These calculated values have been blurred a little, so none is exact

wurtzite GaN (P63mc), Li on Ga's site next to interstitial F by approximate HSE06 (remark: Li_Ga–F_i(0) can rearrange into a lower defect; Li_Ga–F_i can rearrange into a lower defect) → thermodynamic charge transition level (0/-1) from the valence band 1.35 eV
ferroelectric orthorhombic HfO2, Mg on Hf's site by approximate HSE06 (remark: the host may rearrange around Mg_Hf(0)) → thermodynamic charge transition level (0/-2) from the valence band 1.54 eV
hafnon (HfSiO4), N on O's site next to Si on Hf's site by approximate HSE06 → ε(+1/0) above the valence band maximum 2.54 eV
4H-SiC, Cl on the C sublattice and a vacancy left by a missing C atom on neighbouring sites by approximate HSE06 (remark: Cl_C–v_C(+5) may not be converged; Cl_C–v_C(+4) may not be converged) → (+5/+4) level measured from the valence band maximum 0.17 eV
α-Al2O3 (R-3c), interstitial Cu with C occupying one O site as its nearest neighbour by approximate HSE06 (remark: the host may rearrange around C_O–Cu_i(+3); a level of C_O–Cu_i may be missing) → +3/+1 level, VBM-referenced 2.51 eV
α-quartz SiO2, one C atom in place of a host O atom paired with interstitial Cu at nearest-neighbour distance by approximate HSE06 → thermodynamic +1/0 level above the valence band 3.33 eV
bixbyite In2O3, Ga on In's site next to N on O's site by approximate HSE06 → +3/+2 level relative to the VBM 1.27 eV
alpha-Ge, Ga_Ge-In_Ge pair by approximate HSE06 → transition level above valence band (-1/-2) -0.35 eV